Q: What does ML-r2SCAN meta-GGA give for Ba10Sr3Ca3Sn2Pt6 (Amm2)?
A: The lightness (L*) is 72.0.

Task: estimate the ML-r2SCAN+rVV10 result for AsSbSr (No. 11).
Answer: lightness (L*) 74.9